A fitted model's guesses for real and hypothetical materials.

Calculations on H$_{i}$ in monoclinic Ag$_2$In$_2$SeS$_3$ (space group C2) with ML-HSE06 (remark: further charges may be stable) yield a trap level E$_t$ − E$_v$ (+1/0) of 1.4 eV.